Estimates from a network trained on simulations for real and hypothetical materials (not calculations)

RaVO₆P(010) (P2₁/c, No. 14) by ML-r2SCAN => surface energy 0.53 J m⁻²
RhBi contact to BeTe(110) by ML-r²SCAN with HSE06 band edges (remark: this method failed a lab check) => Ec − EF at the interface 1.89 eV
Ge0.875Sn0.125/Si0.46875Ge0.53125 on Ge(110) by ML-HSE06 + SOC (remark: this method failed a lab check) => conduction band offset (Si₀.₄₆₈₇₅Ge₀.₅₃₁₂₅ relative to Ge₀.₈₇₅Sn₀.₁₂₅) 0.06 eV
Pu₂Tl₂GaSb₆Pb (R3, No. 146) by ML-HSE06 => predicted band-gap energy 0.00 eV
Y5Te4S (I4/m) by ML-r2SCAN => ωp 3.17 eV
glassy LaTiZrSiOx (La:Ti:Zr:Si = 59:27:10:4) by ML-r²SCAN+rVV10 (remark: a learned potential made the glass) => mass density (ρ) 5.56 g cm⁻³
VGaFe₂O₆ (R3, No. 146), at 300 K by ML-r²SCAN+U => lattice thermal conductivity κl in the absence of isotopic disorder 8.1 W/(m·K)
I4/mcm CoSn₂(101)/Fm3̄m ZrO₂(111) interface by ML-r²SCAN+rVV10 with HSE06 band edges (remark: this method failed a lab check) => Ec − EF at the interface 1.29 eV
Pt₂PdRu(201) (P4/mmm, No. 123) by ML-r2SCAN => WF 5.24 eV
GaSnF7 (Pmn21) by ML-r²SCAN+U => shear modulus 37.9 GPa
Co₁₅Fe₃Pa₂Sb₃₅ (P6₃/mmc, No. 194) by ML-r2SCAN => αV/3 at room temperature 10.6 ppm/°C
Cs2ZrTe3O12 (R-3m) by ML-r²SCAN+rVV10 => hole effective mass 2.91 mₑ
glassy AlBSiOx (Al:B:Si = 65:20:15) by ML-r²SCAN with HSE06's shift (remark: a learned potential made the glass; this method failed a lab check) => predicted optical band gap (Tauc) 6.20 eV
Ca2Bi6S12O3 (P-1) by ML-HSE06 => high-frequency dielectric constant 8.3
Pm3̄m ScRh₃(110)/F4̄3m ScPdSb(110) interface by ML-r²SCAN+rVV10 with HSE06 band edges (remark: this method failed a lab check) => Ec − EF at the interface 0.52 eV
RhLa₂Te (R3̄m, No. 166) by ML-r²SCAN+rVV10 => bulk elastic modulus 65 GPa